Approximate values from a learned model for real and hypothetical materials (not first-principles results)

[ML-r²SCAN with HSE06 band edges] magnesium monosulfide (P63mc, No. 186), Tm_Mg center (remark: further charges may be stable; 4f levels left out): ε(-/0) − Ev = 4.48 eV
[an ML model of a dielectric-dependent hybrid with spin–orbit coupling] interface of BiGaO3 with lanthanum gallate, (001) orientation, at the in-plane lattice constant of La0.5Y0.5Al0.5Sc0.5O3 (remark: this method failed a lab check): barrier height for holes going from BiGaO3 to LaGaO3 = 1.09 eV
[ML-r2SCAN] LiCaBe5B3N5 (I-4) (remark: without LO-TO splitting): ω_max(Γ) = 1258 cm-1
[ML-r2SCAN] La5AsTe4(112) slab (I4/mmm, No. 139): surface energy = 0.55 J/m2
[an ML model of a dielectric-dependent hybrid with spin–orbit coupling] interface of β-Al0.75In0.25GaO3 with β-AlLuO3, (−201) orientation, at the in-plane lattice constant of β-Ga2O3 (remark: this method failed a lab check): barrier height for electrons going from β-Al0.75In0.25GaO3 to β-AlLuO3 = 1.49 eV
[ML-r2SCAN] amorphous Fe46Hf31B23 (remark: a learned potential made the glass): formation energy = -0.11 eV atom⁻¹
[ML-PBEsol] Mn5Mg2Sm3Si5(112) slab (P-42m, No. 111): surface energy = 1.56 J/m2
[an ML model of the study of adsorption in HSE06+D4 (starting from r²SCAN's structures)] NiSr2As2(310) slab (Cmc21, No. 36): ΔE_ads of S (HSE06-D4) = -1.73 eV